1. MnGaO3 (space group Cmcm): ML-r2SCAN+U effective mass of holes 3.01 m0
2. CsDyMgSe₃ (space group R3, #146): ML-r2SCAN+rVV10 effective mass of holes 1.20 m0
3. Li7TaNbBiO7 (space group P4mm): ML-r2SCAN meta-GGA effective mass of holes 0.55 m0
4. KTmZrSe₄ (space group Pnma, #62): ML-r2SCAN+rVV10 effective mass of holes 0.61 m0
5. InPB₂O₆ (space group Pmn2₁, #31): ML-r2SCAN meta-GGA effective mass of holes 2.91 m0
6. BaCa₂VF₈ (space group P2/m, #10): ML-r2SCAN+U effective mass of holes 27.9 m0
7. Be3CdGa15PoAs17 (space group Cm): ML-r2SCAN meta-GGA effective mass of holes 0.39 m0
8. Ba₂EuB₆O₁₂ (space group R-3, #148): ML-r2SCAN meta-GGA effective mass of holes 40 m0
9. ZnAl₂O₂(PO₄)₂ (space group P1, #1): ML-r2SCAN+U effective mass of holes 12.2 m0
10. RhNb₃O₁₀ (space group Pm, #6): ML-r2SCAN meta-GGA effective mass of holes 4.8 m0
11. RbCaInSb2Cl14 (space group P-1): ML-r2SCAN+rVV10 effective mass of holes 10.5 m0
12. ordered Hg₀.₂₅Cd₀.₇₅Se₂ (space group R-3, #148): ML-r2SCAN+rVV10 effective mass of holes 0.64 m0
13. Li₂Mg(CrO₄)₂·2H₂O (space group P-1, #2): ML-r2SCAN meta-GGA effective mass of holes 4.9 m0
14. MgV₃O₇ (space group Pmmn, #59): ML-r2SCAN+U effective mass of holes 14.4 m0
15. KTlTeSe4 (space group Cm): ML-r2SCAN+rVV10 effective mass of holes 0.62 m0
16. Se₅H₇N₃OS₂ (space group P-1, #2): ML-r2SCAN+rVV10 effective mass of holes 2.69 m0